# Machine-learning estimates for real and hypothetical materials (not calculations)

KYO2(0001) slab in R-3m, No. 166, from the bulk band edges; ML-DFT (r2SCAN); ionization energy: 1.97 eV
PdScCl6(010) slab in P-1, No. 2, from the bulk band edges; ML-hybrid DFT (HSE06); ionization energy: 8.38 eV
Tl2Zn3S4 in Ibam, (100) surface, from the bulk band edges; ML-r2SCAN+rVV10; ionization energy: 5.38 eV
CaGe(AsO4)2(311) slab in C2/c, No. 15, from the bulk band edges; ML-DFT (r2SCAN); ionization energy: 8.46 eV
Ca2Mg14ZnO17(10-10) slab in P63/m, No. 176, from the bulk band edges; ML-hybrid DFT (HSE06); ionization energy: 6.11 eV
rubidium tetrathiotungstate (Rb2WS4) in Pnma, No. 62, (101) slab, from the bulk band edges; ML-r2SCAN+rVV10; ionization energy: 5.54 eV
scandium phosphate (ScPO4) in Pnma, No. 62, (010) slab, from the bulk band edges; ML-hybrid DFT (HSE06); ionization energy: 9.14 eV
RbZrS2F in P-1, (-111) surface, from the bulk band edges; ML-DFT (r2SCAN); ionization energy: 5.66 eV
NbRuSb(111) slab in F-43m, No. 216, from the bulk band edges; ML-hybrid DFT (HSE06); ionization energy: 4.52 eV
MgTiIrIn(211) slab in F-43m, No. 216, from the bulk band edges; ML-DFT (r2SCAN); ionization energy: 3.94 eV
ZnGeSe2(01-18) slab in R-3m, No. 166, from the bulk band edges; ML-r2SCAN+rVV10; ionization energy: 4.63 eV
EuRhF6(01-12) slab in R-3, No. 148, from the bulk band edges; ML-DFT (r2SCAN); ionization energy: 7.50 eV
C3H10Br3NSn(010) slab in P21, No. 4, from the bulk band edges; ML-hybrid DFT (HSE06); ionization energy: 5.99 eV
BiSbTe3(10-1) slab in P2/m, No. 10, from the bulk band edges; ML-hybrid DFT (HSE06); ionization energy: 4.87 eV
VO(Se2O7)(SeO4) in P-1, No. 2, (010) slab, from the bulk band edges; ML-r2SCAN+rVV10; ionization energy: 8.99 eV
AgMg2InSe4(101) slab in I-42m, No. 121, from the bulk band edges; ML-hybrid DFT (HSE06); ionization energy: 6.42 eV
AgZn2GaS4(001) slab in I-42m, No. 121, from the bulk band edges; ML-hybrid DFT (HSE06); ionization energy: 6.19 eV
Y2InAlS6(20-1) slab in P21/m, No. 11, from the bulk band edges; ML-hybrid DFT (HSE06); ionization energy: 7.04 eV
ZnIr2Se4(110) slab in Fd-3m, No. 227, from the bulk band edges; ML-hybrid DFT (HSE06); ionization energy: 5.68 eV
RuInSi2P5(011) slab in P1, No. 1, from the bulk band edges; ML-DFT (r2SCAN); ionization energy: 5.22 eV
SrAm2V3O9(01-2) slab in P1, No. 1, from the bulk band edges; ML-hybrid DFT (HSE06); ionization energy: 4.50 eV
Rh2CrO2(PO4) in C2/m, No. 12, (201) slab, from the bulk band edges; ML-hybrid DFT (HSE06); ionization energy: 6.48 eV
CuFe2(PO4)2(100) slab in P-1, No. 2, from the bulk band edges; ML-DFT (r2SCAN); ionization energy: 6.11 eV
Ca3SI3Br(10-1) slab in P21/m, No. 11, from the bulk band edges; ML-r2SCAN+rVV10; ionization energy: 6.20 eV